Calculated results with some random noise added

monoclinic hafnium oxide (space group P2$_1$/c), sulfur-for-oxygen substitution paired with lithium in an interstitial position (S$_\text{O}$–Li$_\text{i}$) by approximate HSE (remark: a level of S_O–Li_i may be missing) → (3+/+) CTL above the VBM 1.65 eV